Estimates for ideal, clean interfaces

At the ML-r²SCAN+rVV10 level, P63/mmc Ru(0001) on Pm-3m ZrIr3(111) shows a work of separation of 5.95 J/m². According to ML-r²SCAN+rVV10, the fluorite-structured PbF<sub>2</sub>(110)–Hf(0001) interface (remark: this method failed a lab check: a work of adhesion's change between two substrates) has a work of separation of 2.53 J/m².